Properties predicted by machine learning for possibly hypothetical materials (not first-principles results)

When amorphous Si56Ce26Ta18 oxide is calculated with ML-DFT (r2SCAN) (remark: a learned potential made the glass), the estimated band gap Eg including band-tail states is 3.1 eV.
We ran ML-r2SCAN+D3 on non-crystalline Ge34Sb10Te56 (remark: a learned potential made the glass) and found that its estimated band gap excluding tail states is 0.9 eV.
We ran ML-hybrid DFT (HSE06) on non-crystalline Si0.85Mg0.15OxNy (N/(N+O) = 0.32) (remark: a learned potential made the glass) and found that its estimated band gap Eg including band-tail states is 4.5 eV.
When non-crystalline Si0.98Ti0.02OxNy (N/(N+O) = 0.31) is calculated with ML-DFT (r2SCAN) (remark: a learned potential made the glass), the estimated band gap Eg including band-tail states is 2.6 eV.
We ran ML-DFT (r2SCAN) on melt-quenched amorphous 95.3SiO2·4.7La2O3 (remark: a learned potential made the glass) and found that its estimated band gap Eg including band-tail states is 4.8 eV.
We ran ML-DFT (r2SCAN) on non-crystalline La0.51Al0.28Si0.21O1.605 (remark: a learned potential made the glass) and found that its estimated band gap Eg including band-tail states is 4.3 eV.
We ran ML-DFT (r2SCAN) on non-crystalline Si0.69Y0.28Ti0.03O1.86 (remark: a learned potential made the glass) and found that its estimated band gap Eg including band-tail states is 3.9 eV.
We ran ML-hybrid DFT (HSE06) on non-crystalline Si0.47Ta0.4Al0.13O2.135 (remark: a learned potential made the glass) and found that its estimated band gap Eg including band-tail states is 4.9 eV.